Estimated by a model fitted to DFT

At the ML-HSE06 level, a nearest-neighbor pair of a La_Si substitution and Fe replacing a Hf atom in hafnon, HfSiO4 shows a binding energy for E_F pinned at mid-gap of 0.32 eV.
According to surrogate HSE06, the 1NN complex of the O_i defect with the Zn vacancy in zinc-blende ZnSe [F-43m] (remark: shallow levels aren't counted) has a depth of the -1/-2 level below the CBM of 1.31 eV.
At the ML-estimated HSE06 level, Cu on Zr's site next to interstitial Li in Hf0.5Zr0.5O2 in hafnia's polar orthorhombic form, with Hf and Zr in alternate (001) planes shows a pair binding energy (Cu_Zr(0) + Li_i(+1) → Cu_Zr–Li_i(+1)) of 0.75 eV.
At the ML-predicted HSE06 level, one Mn atom in place of a host Ca atom immediately neighbouring one Na atom in an interstitial position in fluorite CaF2 shows an energy gain upon Mn_Ca(-1) + Na_i(0) → Mn_Ca–Na_i(-1) of 1.51 eV.
At the ML-HSE06 level, substitutional iron on the aluminum sublattice next to an extra, interstitial oxygen atom in wurtzite AlN shows a binding energy of the complex formed via Fe_Al(-1) + O_i(-2) → Fe_Al–O_i(-3) of -0.59 eV.
At the ML-estimated HSE06 level, the nearest-neighbour configuration of S occupying one N site and a single Na atom replacing Ga in wurtzite GaN [P63mc] (remark: shallow levels aren't counted) shows a transition level above valence band (+1/0) of 0.38 eV.
According to ML-estimated HSE06, the F_O substitutional defect adjacent to the Mn_i defect in wurtzite ZnO [P63mc] has a binding energy (positive if they attract) (Fermi level at the valence band's top) of -1.65 eV.
According to estimated r2SCAN, the 0 state of W on interstitial sites in Al2O3 (θ-phase) has a hopping barrier for long-range diffusion of 0.82 eV.
According to ML-estimated HSE06, a complex of barium at a germanium site and tin substituting for germanium in zinc-blende SiGe [F-43m] (an ordered alloy) (remark: shallow levels aren't counted) has a -1/-2 thermodynamic level (from VBM) of 1 eV.
At the ML-estimated HSE06 level, a nearest-neighbor pair of an extra, interstitial hydrogen atom and interstitial copper in monoclinic ZrO2 [P21/c] shows a binding energy (positive if they attract) (Cu_i(+1) + H_i(-1) → Cu_i–H_i(0)) of 0.78 eV.
According to ML-estimated HSE06, the Y_Mg substitutional defect in the first coordination shell of Li at a site normally held by Mg in rock-salt MgO (remark: shallow levels aren't counted) has a +1/0 level below the conduction band minimum of 6.49 eV.
According to estimated HSE06, a nearest-neighbor pair of a Sn atom occupying a Si site and substitutional Al on the Si sublattice in β-Si3N4 (remark: shallow levels aren't counted) has a -1/-3 level relative to the VBM of 4.64 eV.
At the ML-estimated HSE06 level, the Sr_Ga-F_i pair in β-Ga2O3 shows a binding energy (positive if they attract) (Fermi level at the host's own trapped hole's level) of 0.85 eV.
According to ML-predicted r2SCAN, the -1 state of B atom at an interstitial site in GaSb [F-43m] (zinc-blende) has a migration enthalpy of 0.6 eV.
According to ML-predicted HSE06, N on O's site next to P on O's site in rutile GeO2 (remark: shallow levels aren't counted) has a +2/0 ionization level above the VBM of 1.98 eV.
At the ML-predicted HSE06 level, the nearest-neighbour configuration of a vacancy on the Zr sublattice and Te at a site normally held by O in zircon, ZrSiO4 (remark: shallow levels aren't counted) shows a +2/0 thermodynamic level below the CBM of 4.58 eV.
At the ML-estimated r2SCAN level, Ta migration by the interstitial mechanism in Si [Fd-3m] (diamond-cubic, charge +2) shows a rate-limiting migration barrier of 2.35 eV.
At the ML-estimated HSE06 level, Zn substituting for Ga next to a Fe interstitial in zinc-blende GaAs shows a complex binding energy for total charge 0 of 0.49 eV.
According to ML-HSE06, Si substituting for O beside substitutional Al on the Cu sublattice in Cu2O [Pn-3m] has an energy gain upon Al_Cu(+1) + Si_O(0) → Al_Cu–Si_O(+1) of 0.18 eV.
According to estimated HSE06, Y on In's site next to interstitial O in bixbyite In2O3 (remark: shallow levels aren't counted) has a transition level above valence band (0/-2) of 2.44 eV.
According to ML-estimated r2SCAN, mobile interstitial Ge in charge state +2 in TiO2 [I41/amd] (anatase) has a migration barrier of 1.11 eV.
According to ML-HSE06, the N_O-Cr_i pair in hexagonal La2O3 [P-3m1] (remark: shallow levels aren't counted) has a depth of the +1/0 level below the CBM of 2 eV.
At the ML-predicted r2SCAN level, Zn_C–V_C pair in TaC (rock-salt) shows an activation energy for migration of 4.21 eV.
According to surrogate HSE06, a single S atom replacing C immediately neighbouring the Fe interstitial in diamond (C) has a complex binding energy, S_C(+1) + Fe_i(+1) → S_C–Fe_i(+2) of -0.12 eV.